# Machine-learning estimates for possibly hypothetical materials (not simulated directly)

| crystal | space group | system | method | remark | result |
|---|---|---|---|---|---|
| trigonal Ba4SrCa3S8O32 | P-3m1 | - | ML-DFT-r2SCAN | - | hole effective mass m_p* 11 mₑ |
| trigonal Rb3EuSb2O6 | P-3m1 | absolute temperature 300 K | ML-DFT-r2SCAN | - | lattice thermal conductivity κ_pure of isotopically pure material 2.0 W m⁻¹ K⁻¹ |
| Au3Cu on α-Ga2O3(0001) | - | - | ML-r2SCAN with HSE06 band edges | this method failed a lab check | Schottky barrier height for electrons 2.0 eV |
| (001)-oriented tetragonal CrZn surface | P-4m2 | - | ML-RPBE | - | E_ad of H using RPBE 0.0 eV |
| Be on SiGe(110) | - | - | ML-DFT-r2SCAN | - | interface energy E_int 1.7 J m-2 |
| amorphous Co52B36Hf12 | - | - | ML-DFT-r2SCAN | a learned potential made the glass | mass density (ρ) 9.4 g/cm3 |
| NdNbGaNi2Sb3 | Fddd | - | ML-DFT-r2SCAN | - | E_f -0.5 eV atom⁻¹ |
| tetragonal Cu2AgSbSe4 | P42/mmc | - | ML-r2SCAN+rVV10 | - | E_f -0.1 eV atom⁻¹ |
| cubic Mg2ZnNi2PbW2O12 | Ia-3d | - | ML-r2SCAN+U | - | electron effective mass m* 3 mₑ |
| lithium in rhodium at 650 K | - | - | ML-DFT-r2SCAN | - | Gibbs free energy of grain boundary segregation -0.3 eV |
| Sr2CaP2 | Ibam | Ge on P's site | ML-DFT-HSE06 | further charges may be stable | trap level E_t − E_v (0/1−) 0.8 eV |
| chromium in ruthenium at 500 K | - | - | ML-DFT-r2SCAN | - | Gibbs free energy of grain boundary segregation -0.2 eV |
| LiMgScTeO6 | P1 | - | ML-DFT-HSE06 | - | predicted electronic band gap 5.2 eV |
| orthorhombic PrTeI | Pmmn | Sb_i | an ML model of the study of a defect (r2SCAN+rVV10, against HSE06's band edges) | further charges may be stable | formation energy of the defect with the Fermi level at mid-gap, under growth conditions that favour it 1.6 eV |
| rhombohedral Ba2AlCoO5 | R3 | - | ML-DFT-HSE06 | - | optical dielectric constant 3.8 |
| GaLaO3 | P-1 | (111) surface, from the bulk band edges | ML-DFT-HSE06 | - | ionization potential 7.1 eV |
| orthorhombic AlMg2NbN4 | Pmn21 | Pd_Al | ML-DD-RSH-CAM | further charges may be stable | trap level E_t − E_v (1+/0) 1.5 eV |
| tetragonal FeCo2Be | P4mm | - | ML-DFT-r2SCAN | - | predicted electronic band gap 0.0 eV |
| orthorhombic ZrCu6Zn6 | Immm | - | ML-DFT-r2SCAN | - | unscreened plasma frequency 4.6 eV |
| PdSiO4 | C2/m | Pd vacancy | ML-r2SCAN+rVV10 with HSE06 band edges | further charges may be stable | trap level E_t − E_v (0/1−) 1.9 eV |
| orthorhombic BaNiO2 | Cmcm | Mn_Ni | ML-r2SCAN with HSE06 band edges | further charges may be stable | trap level E_t − E_v (1+/0) 1.3 eV |
| orthorhombic Zn5Te3Se2 | P2221 | - | ML-r2SCAN+rVV10 | - | electron effective mass m* 0.13 mₑ |
| tetragonal Ti2NiRu | P4/mmm | - | ML-DFT-r2SCAN | - | E_f -0.6 eV atom⁻¹ |
| TlZnGaF6 | P1 | - | ML-DFT-r2SCAN | - | hole effective mass m_p* 4 mₑ |